Estimated by a model fitted to DFT

[ML-r2SCAN+rVV10] W2B(101) deposited on CuPN2(101) (remark: this method failed a lab check: work of separation): W_sep = 4.02 J/m2
[ML-r2SCAN+rVV10] hexagonal BN(0001) deposited on KNO3(11-20): W_sep = 0.29 J/m2
[ML-r2SCAN+rVV10] SrTiN2(001) deposited on YOF(0001): W_sep = 0.48 J/m2
[ML-r2SCAN+rVV10] WC(10-11) deposited on Ni2Si(100): W_sep = 4.76 J/m2
[ML-r2SCAN+rVV10] Lu(0001) deposited on V3Sn(100): W_sep = 3.18 J/m2
[ML-r2SCAN+rVV10] CoO(100) deposited on cubic GeTe(100): W_sep = 0.74 J/m2
[ML-r2SCAN+rVV10] CaZn2As2(0001) deposited on RbBr(100): W_sep = 0.36 J/m2
[ML-r2SCAN+rVV10] TiH2(101) deposited on Er(10-11): W_sep = 2.25 J/m2
[ML-r2SCAN+rVV10] Sr2NBr(10-14) deposited on KMgF3(110): W_sep = 0.57 J/m2
[ML-r2SCAN+rVV10] Fd-3m Ca2Nb2O7(110) on R-3m SrZrN2(10-14): W_sep = 1.33 J/m2
[ML-r2SCAN+rVV10] VB2(10-11) deposited on PaIr3(100): W_sep = 4.28 J/m2
[ML-r2SCAN+rVV10] LaGa2(0001) deposited on IrO2(101): W_sep = 4.14 J/m2